Machine-learning estimates, not calculations

With ML-estimated HSE06, we obtain for the 1NN complex of substitutional W on the Hf site with one Cd atom in place of a host Hf atom in polar orthorhombic HfO2 a binding energy (attraction positive) for Cd_Hf(0) + W_Hf(+2) → Cd_Hf–W_Hf(+2) of 0.4 eV.
Calculations on substitutional Te on the O site as a nearest neighbour of the Si_Sn substitutional defect in rutile SnO2 with ML-HSE06 (remark: shallow levels aren't counted) yield a +6/+4 ionization level above the VBM of 0.43 eV.
Calculations on a complex of Ga on the N sublattice and Ga substituting for Al at nearest-neighbour separation in wurtzite AlN with ML-estimated HSE06 yield a binding energy with the Fermi level at the conduction band's bottom of 0.41 eV.
Calculations on Zn_Si–V_Si pair in fluorite-type NiSi2 with ML-r2SCAN yield a diffusion barrier of 1.75 eV.